Please note that all values here are machine-learned estimates of the indicated method's results, not actual calculations or measurements. Some random noise has been added.

Estimated interfacial segregation energy for Ga occupying one Si site at the Eu (bcc)/Si(001) interface (remark: an idealized interface) (surrogate r2SCAN): about -1.1 eV.
The surrogate r2SCAN+rVV10 prediction for the relaxed film-substrate work of separation of an overlayer of Nb(110) on N-ended Ta2N(-12-11) (ε-Fe2N structure) with 7.8e14 atoms/cm² of H at the buried interface (remark: this method has passed no lab check, and failed one on pairs that react) is about 3.72 J/m2.
For the defect formed when the V_W defect captures the Au adatom in monolayer WSe2, the association energy (energy released on pairing, with all species neutral) at the surrogate HSE06 level of theory is 2.6 eV.
The surrogate HSE06 data give the total association energy (energy released when the vacancy and all dopants come together, all species neutral) for a monovacancy with three B and one Ga substituted in its first shell in germanium as 0.60 eV.
In the surrogate r2SCAN+rVV10 description of the W(110)-on-polar orthorhombic hafnia-type HfO2(110) interface carrying N at an areal density of 7.5 nm^-2 (remark: this method failed a lab check: a work of adhesion's change between two substrates), the relaxed separation energy per unit area is about 1.5 J/m².
The best-site segregation energy (interface minus semiconductor interior) for one vanadium atom in an interstitial position at the Si(001) face beneath a layer of amorphous Al2Hf2O7 (remark: an idealized interface; a learned potential made the glass), according to surrogate r2SCAN, is -0.6 eV.
The surrogate r2SCAN+rVV10 result for the work of separation (relaxed, with the impurity staying on whichever surface gives the lower energy) of LiF(110) (rock salt structure) covered first with 0.45 ML of S and then with Cu(111) (remark: this method failed a lab check: a work of adhesion's change between two substrates) is 0.4 J/m2.
The surrogate HSE06 data give the binding energy (energy released when two neutral defects form a neutral pair) for the nearest-neighbour configuration of the Br-on-Sb substitution and N on the Sb sublattice in GaSb as 0.9 eV.
We report the surrogate r2SCAN bulk-to-interface transfer energy (dopant energy at the best interface site minus that in the semiconductor) for an extra F atom between lattice sites sitting between the PdGe (MnP type) film and the Si(001) surface (remark: an idealized interface) as -1.00 eV.
Density functional theory with surrogate HSE06 puts the binding energy (drop in energy from two distant neutral defects to one neutral pair) for substitutional Ta on the Si site and Pd at an interstitial site in adjacent positions in the SiGe, ordered as zinc blende (the real alloy is random) lattice at about 1.63 eV.
In this work, the interface segregation energy (referenced to the dopant inside the semiconductor, negative if the best interface site attracts it) for the As_Si substitutional defect at the plane of contact between Al (fcc) and SiGe(001) (remark: an idealized interface) at the surrogate r2SCAN level is -1.2 eV.
Entry for the 1NN complex of a single As atom replacing Ge with a substitutional Br atom in germanium (remark: all defects neutral): surrogate HSE06 defect-pair binding energy = 1.7 eV.
The surrogate r2SCAN number for the segregation energy (negative when the best interface site is more stable than a site inside the semiconductor) of substitutional Be on the Si site at the buried interface of amorphous Ga2O3-covered Si(001) (remark: an idealized interface; a learned potential made the glass) is -0.9 eV.
